Sr5Ge3 on Ge(001) by ML-r2SCAN => interfacial energy 0.04 J m⁻²
ScMgSn2 (P4/nmm), Sn and Mg on each other's sites, charge: 0 by ML-r2SCAN => defect formation energy E<sub>form</sub> of a closely spaced antisite pair 1.05 eV
MnIrO4 (Cmmm) by ML-r2SCAN, quasi-harmonic to first order => α<sub>V</sub>/3 at 300 K (r2SCAN) 4.6 ×10⁻⁶ K⁻¹
ZrO<sub>2</sub>–ScV interface, with 2 interfacial O atoms per nm² by ML-r2SCAN (remark: a learned potential made the glass) => unrelaxed W<sub>ad</sub> 4.58 J m⁻²